Machine-learning estimates, not calculations

Fm-3m TiC(100) on Pm-3m TiTc(110)
functional: estimated r2SCAN+rVV10
work of separation W_sep: 4.1 J/m²

Pnma HfSi(110) on P-1 HfZrO4(001) [baddeleyite (001)]
functional: estimated r2SCAN+rVV10
remark: this method failed a lab check: work of separation
work of separation W_sep: 1.6 J/m²

PtCoO2(0001) on top of TiSi2(111) [Fddd]
functional: estimated r2SCAN+rVV10
work of separation W_sep: 5.4 J/m²

bcc W(111) on top of MgI2(01-11)
functional: estimated r2SCAN+rVV10
remark: this method failed a lab check: work of separation
work of separation W_sep: 1.2 J/m²

P-62m Pt2Ge(10-10) on I4/mmm WSi2(101)
functional: estimated r2SCAN+rVV10
work of separation W_sep: 3.4 J/m²

PtTe(0001) on top of MgTi2O5(001)
functional: estimated r2SCAN+rVV10
remark: this method failed a lab check: work of separation
work of separation W_sep: 0.5 J/m²

Ag(110) on top of Mg2GeO4(110)
functional: estimated r2SCAN+rVV10
remark: this method failed a lab check: work of separation
work of separation W_sep: 1.4 J/m²

I4/mmm TiH2(101) on C2/m AlNbO4(001)
functional: estimated r2SCAN+rVV10
remark: this method failed a lab check: work of separation
work of separation W_sep: 1.1 J/m²

WC(10-10) on top of ZnSb(010)
functional: estimated r2SCAN+rVV10
remark: this method failed a lab check: work of separation
work of separation W_sep: 1.6 J/m²

KO(110) on top of ZnSnP2(110)
functional: estimated r2SCAN+rVV10
work of separation W_sep: 0.7 J/m²

Ti3SiC2(0001) on top of KBrO3(11-20)
functional: estimated r2SCAN+rVV10
remark: this method failed a lab check: work of separation
work of separation W_sep: 8 J/m²

CoSn2(100) on top of PrH2(110)
functional: estimated r2SCAN+rVV10
work of separation W_sep: 1.4 J/m²

TbHg(110) on top of ZnTe(110)
functional: estimated r2SCAN+rVV10
remark: this method failed a lab check: work of separation
work of separation W_sep: 1.3 J/m²

PtSn(10-11) on top of ZrRh3(100)
functional: estimated r2SCAN+rVV10
work of separation W_sep: 3.4 J/m²

I-42m Zr3GeO8(001) on F-43m LiZnN(110)
functional: estimated r2SCAN+rVV10
work of separation W_sep: 1.2 J/m²

Ti2AlC(0001) on top of Xe(100)
functional: estimated r2SCAN+rVV10
remark: this method failed a lab check: work of separation
work of separation W_sep: 0.2 J/m²

Fd-3m TiW(111) [bcc (111)] on R-3m RbLaO2(10-14)
functional: estimated r2SCAN+rVV10
remark: this method failed a lab check: work of separation
work of separation W_sep: 1.5 J/m²

Ni3C(01-12) on top of Sr2Sn(001)
functional: estimated r2SCAN+rVV10
remark: this method failed a lab check: work of separation
work of separation W_sep: 2.3 J/m²

TiH2(112) on top of K3OI(100)
functional: estimated r2SCAN+rVV10
remark: this method failed a lab check: work of separation
work of separation W_sep: 1.9 J/m²

Pd3Sn(100) on top of tetragonal ZrO2(001)
functional: estimated r2SCAN+rVV10
remark: this method failed a lab check: work of separation
work of separation W_sep: 1.3 J/m²

P-3m1 TiTe2(0001) on R-3 ZnGeO3(0001)
functional: estimated r2SCAN+rVV10
remark: this method failed a lab check: work of separation
work of separation W_sep: 0.4 J/m²

Pm-3m TaIr3(111) on I4/mcm Ir3Si(101)
functional: estimated r2SCAN+rVV10
work of separation W_sep: 5.7 J/m²

IrO2(100) on top of FePt(001)
functional: estimated r2SCAN+rVV10
work of separation W_sep: 3.8 J/m²

GaS(0001) on top of RbDyO2(0001)
functional: estimated r2SCAN+rVV10
work of separation W_sep: 0.2 J/m²